Compound; Theory; Remark; Work of separation W_sep [J/m2]
bilayer NbFeTe2; ML-r2SCAN+rVV10; this method failed a lab check; 0.356
bilayer MgGa2Se4; ML-r2SCAN+rVV10; this method failed a lab check; 0.246
bilayer ZnCr2Te4; ML-r2SCAN+rVV10; this method failed a lab check; 0.335
bilayer VSBr2; ML-r2SCAN+rVV10; this method failed a lab check; 0.226